# Learned estimates of DFT results (not simulated directly)

According to ML-r²SCAN with HSE06 band edges, the diamond (111)–Be5Au interface (remark: this method failed a lab check) has an electron barrier of 4.45 eV.

At the ML-r²SCAN+rVV10 level, CsRb3Mg3PbI12 [P-1] shows a hole mass of 2.76 m_e.

According to ML-r²SCAN+rVV10, Zn–In–Si–O glass (20.1 at.% Zn, 11.3 at.% In, 10.5 at.% Si and 58.1 at.% O) (remark: a learned potential made the glass) has a formation energy of -2.06 eV/atom.

At the ML-r²SCAN+U level, SrZnNi(PO4)2 [P-1] shows a shear modulus of 45.2 GPa.

According to ML-r²SCAN+rVV10, 1L GaS on a Pd (100) electrode has a unrelaxed work of separation of 1.33 J/m².

According to ML-HSE06 + spin-orbit coupling, In0.3125Al0.6875As0.5625P0.4375/SiGe (Ge fraction 0.71875), (001) orientation, at the in-plane lattice constant of Si (remark: this method failed a lab check) has an electron barrier from the first layer into the second of 0.09 eV.

According to ML-r²SCAN+rVV10 with HSE06 band edges, a S vacancy defect (Vac(S)) in AgS6F5 [Cmcm] (in the growth that favours it most) (remark: further charges may be stable) has a formation energy with Fermi level in mid gap of 0.71 eV.

According to ML-hybrid DFT (HSE06), Ba2ZnSnS5 [Cmc2_1] has an estimated band gap of 1.28 eV.

According to ML-DFT (r2SCAN), SrB2S3O13 [Pnma] has an electron effective mass of 0.60 electron masses.

At the ML-hybrid DFT (HSE06) level, Zn3PtO5 [Pmma] shows an estimated band gap of 2.42 eV.

At the ML model of a learned potential level, Ta–La–O–N glass (25 at.% Ta, 7.5 at.% La, 55.4 at.% O and 12.2 at.% N) shows a density of 6.09 g/cm³.

At the ML-DFT (r2SCAN) level, Li2HgSiSe4 [Cmme] shows a mean lattice thermal conductivity with one isotope of each element at 300 K by the Boltzmann equation in r2SCAN of 1.10 W/(m K).

According to ML-DFT (r2SCAN), Cs10Nb2Pb5Sn4S8 [Cm] has an electronic permittivity by r2SCAN of 6.06.

At the ML-r²SCAN+D3 level, GaGeTe glass (atomic ratio Ga:Ge:Te = 4:16:80) (remark: a learned potential made the glass) shows a formation energy of 0.05 eV/atom.

According to ML-DFT (r2SCAN), Ni2SnPt [Fdd2] has a plasma frequency of 3.01 eV.

According to ML-r²SCAN+rVV10, a (100)-oriented surface of K2BBi [Pbcm] has a surface energy of 0.28 J/m².

According to an ML model of the study of adsorption in HSE06 (starting from r²SCAN's structures), a (01-12)-oriented surface of C6As [R-3m] has an adsorption energy of O by HSE06 of 0.67 eV.

According to ML-r²SCANh, InAlTe2 [P3m1] (remark: without LO-TO splitting) has a highest zone-center phonon of 361 cm⁻¹.

At the ML-DFT (r2SCAN) level, a (102)-oriented surface of La2PN4 [Pnma] shows a surface energy of 0.89 J/m².

At the ML-r²SCAN+rVV10 with HSE06 band edges level, the cubic ZnS (110)/monoclinic Cu2SiS3 (010) heterojunction shows a valence offset (film less substrate) of -1.28 eV.

According to ML-DFT (r2SCAN), glassy AlMgNiCa (atomic ratio Al:Mg:Ni:Ca = 36:31:17:16) (remark: a learned potential made the glass) has a density of 2.73 g/cm³.

At the ML-hybrid DFT (HSE06) level, Sc4C2F [Imma] shows an estimated band gap of 0.00 eV.

According to ML-r²SCAN+rVV10, a (012)-oriented surface of IB3H8 [Pmmn] has a surface energy of 0.10 J/m².

At the ML-r²SCAN with HSE06 band edges level, the CdZnTe2 (110)–PdAs2 interface (remark: this method failed a lab check) shows an electron barrier of 0.84 eV.